Estimates, from a fitted model

# ML-estimated Debye temperature [kelvin]
Tb₁₂Fe₃Bi₅ 178
Mn₁.₃₅Fe₀.₈Ir₅B₂ 298
Ti₀.₇₅₄Zr₀.₂₅₂₁Hf₀.₀₂₁₉Al₀.₉₇₂ 486
AsNdSc 297
Nb₀.₂₆Mo₀.₇₄B₂ 733
Ba₀.₂₈K₀.₇₂SbO₃ (Pm3̄m, cubic) 522
TmMoN2 518
AlSiTb 423
F₂ 157
Fe1.6Rh0.4 383
YCo₄B₄ 634
Al2Ni5B 451
Zr₂Al₀.₃₈Sb₀.₆₂C 447
FePd₂Se₂ 220
YSiNi2B2 518
Ni0.96Te2Pt0.04 220
PrMn 193
Gd₅Cu₄ 189
FeVP₄ 720
Y₂PtGe₃ 300
Ti3InNO 457
C2/m Li6ZnGe2 415
SrTe₂P₂ 197
Nb₂PtC 381
Gd₂Re₆Si₉W₉ 355
MgGe₃Ni 310
Mn₀.₆₄Fe₀.₃₆ 441
Ta₁.₀₃Se₁.₆S₀.₄ 201
Pr₂Rh₃Sr₅ 151
NbZnTiVZr 288
K₃Na₂GeAs₃ 222
Mn₃PtSi 378